Estimates for ideal, clean interfaces

## cubic LaBi (100) on a monoclinic TiS3 (001) substrate
ML-estimated r²SCAN+rVV10 results
remark: this method failed a lab check: work of separation
W_sep: 0.77 J/m²

## monoclinic CoGe (110) on a rhombohedral Sb2TeSe2 (0001) substrate
ML-estimated r²SCAN+rVV10 results
remark: this method failed a lab check: work of separation
W_sep: 1.14 J/m²

## tetragonal WSi2 (001) on a cubic LiF (100) substrate
ML-estimated r²SCAN+rVV10 results
remark: this method failed a lab check: work of separation
W_sep: 0.19 J/m²

## I4/mmm In(001) on P63/mmc Pt2Si3(10-10)
ML-estimated r²SCAN+rVV10 results
W_sep: 1.41 J/m²